Machine-learning estimates, not calculations

Fm-3m RbCl(100) on Fm-3m LaN(100) by ML-predicted r²SCAN+rVV10 => ideal work of separation (W_sep) 0.3 J/m2
orthorhombic PtGe2(010)/cubic MgSe2(100) by ML-predicted r²SCAN+rVV10 (remark: this method failed a lab check: work of separation) => ideal work of separation (W_sep) 0.7 J/m2